- Pb2Li3Na15C18O39 in #1: ML-DFT-HSE06 estimated energy band gap 4.8 eV
- MgAg2SiSeS3 in #8: an ML model of an optimally tuned hybrid with spin-orbit coupling estimated energy band gap 2.9 eV
- CsNiO2 in C2/c: ML-DFT-HSE06 estimated energy band gap 3.0 eV
- PbFe4Nb9O28 in #1: ML-DFT-HSE06 estimated energy band gap 1.9 eV
- C10H12FVO3S in #4: ML-DFT-HSE06 estimated energy band gap 3.5 eV
- K6Tl3InSe13 in P2/c: ML-G0W0 with spin-orbit coupling estimated energy band gap 1.7 eV
- IrCaCl6 in #2: ML-DFT-HSE06 estimated energy band gap 1.2 eV
- C15H14Se7 in #4: ML-DFT-HSE06 estimated energy band gap 2.4 eV
- AgDyTe2 in #113: ML-HSEsol (remark: 4f levels left out) estimated energy band gap 1.4 eV
- MoCd6As7P7 in R3: ML-DFT-HSE06 estimated energy band gap 0.6 eV
- InCuTm in #189: ML-DFT-HSE06 (remark: 4f levels left out) estimated energy band gap 0.0 eV
- NpSe2Br2 in C2/m: ML-DFT-HSE06 estimated energy band gap 1.6 eV
- CoAuF6 in P-1: ML-DFT-HSE06 estimated energy band gap 3.2 eV
- Ga2CuTe4 in #82: ML-DFT-HSE06 estimated energy band gap 0.0 eV
- HgTl2S2 in #2: ML-DD-r2SCANH with spin-orbit coupling estimated energy band gap 1.6 eV
- SnAl3Y3ZnO8 in #1: ML-G0W0 with spin-orbit coupling estimated energy band gap 2.1 eV
- Na2AsF7 in C2/c: ML-DFT-HSE06 estimated energy band gap 7.0 eV
- Ac2Ba4AsI6F5 in #160: ML-DFT-HSE06 estimated energy band gap 2.7 eV
- W2Cu5Ti2Hf3K3Se15 in #43: ML-QSGW estimated energy band gap 1.7 eV
- Tl3Ge2Br7 in I4/mmm: ML-DFT-HSE06 estimated energy band gap 1.3 eV
- InPdZr in #216: ML-DFT-HSE06 estimated energy band gap 0.0 eV
- K4Sr3BiC4O12SF3 in #25: ML-DFT-HSE06 estimated energy band gap 2.2 eV
- C13Na12Rb4O2S2 in #2: ML-DFT-HSE06 estimated energy band gap 2.9 eV
- GaV2Y5O12 in #156: ML-DFT-HSE06 estimated energy band gap 2.7 eV